According to ML-r2SCAN meta-GGA, a neutral As vacancy in CoAs2S4 in I-4 (As-rich) has a formation energy of 1.49 eV.
According to ML-HSE06 hybrid DFT, Mn on Ga's site in GaP in F-43m (remark: further charges may be stable) has a transition level above valence band (+1/0) of 0.01 eV.
According to ML-r²SCAN+rVV10, Ba3Sc2SiPt2S8 in P21/c has a mean lattice thermal conductivity with one isotope of each element at 300 K by the Boltzmann equation in r2SCAN of 0.93 W/(m K).
According to ML-r2SCAN meta-GGA, Ca2NiAgZn in P4/mmm has a formation energy of -0.17 eV per atom.
According to ML-r2SCAN meta-GGA, the (21-31) surface plane of Ca6La2P3O3 in R-3 has a surface energy of 0.68 J/m².
According to ML-r²SCAN+rVV10, cubic MgAu(110) with an orthorhombic SrNbO3(010) overlayer (remark: this method failed a lab check) has a work of separation of 1.58 J/m².
According to ML-RPBE, the (100) surface of Mg2Ta4Ni2Pt12Rh3 in P4/mmm has an adsorption energy of CO by RPBE of -1.61 eV.
According to ML-r2SCAN meta-GGA, the (311) surface plane of CaIr2 in Fd-3m has a work function of 3.79 eV.
According to ML-r2SCAN meta-GGA, Gd3Y13O24 in C2 has an electron effective mass of 0.61 electron masses.
At the ML-r²SCAN+rVV10 level, the (110) surface plane of Ta2SiO7 in C2/c shows an ionization energy of 8.18 eV.
According to ML-r2SCAN meta-GGA, (Be,In)Ox-inserted amorphous SiO2/HfO2 (inserted cations: 75% Be, 25% In) (remark: a learned potential made the glass; this method failed a lab check; the HfO2 is largely crystalline) has a threshold shift of 0.057 V.
According to ML-r²SCAN+rVV10, a-Sc0.74Si0.16Hf0.1O1.145N0.323 (remark: a learned potential made the glass) has a formation energy of -3.19 eV/atom.
At the ML-r2SCAN meta-GGA level, Nb5Sb4 on BeTe(001) shows an interface energy of 0.96 J/m².
At the ML-r2SCAN meta-GGA level, a neutral O vacancy in MgGa2O4 in R3m (O-rich) shows a formation energy of 5.11 eV.
At the ML-r²SCAN+rVV10 level, La4AsTe3 in I4/mmm shows an estimated band gap of 0.00 eV.
At the ML-r²SCAN+rVV10 level, the (100) surface plane of Li2SnTe3 in Cmc2_1 shows a surface energy of 0.27 J/m².
At the ML-r2SCAN meta-GGA level, Cu2Sc3SbS8 in R-3m shows a bulk modulus of 79 GPa.
At the ML-r²SCAN+rVV10 with HSE06 band edges level, tetragonal Sr4As2O(001) with a CaFe2O4-type SrIn2O4(100) overlayer shows a valence offset (film less substrate) of -3.08 eV.
According to an ML model of a learned potential, a-Sb48Si7Se19S26 has a density of 4.59 g/cm³.
According to ML-r²SCAN+D3, a-Ge32Sb25Se43 (remark: a learned potential made the glass) has a formation energy of -0.07 eV/atom.
At the ML-r2SCAN meta-GGA level, a neutral Ti vacancy in Sr6Y2TiSi3 in Pnma (Ti-rich) shows a formation energy of 0.74 eV.
According to ML-r2SCAN meta-GGA, a-Si51N49 (ρ = 2.384 g/cm³) (remark: a learned potential made the glass) has a static dielectric constant of 9.1.
At the ML-HSE06 hybrid DFT level, AgNSeS in Pm shows an electronic permittivity of 6.19.
At the ML-r2SCAN meta-GGA level, Ti3Ni8Zn5 in P2_1/m shows a shear modulus of 62 GPa.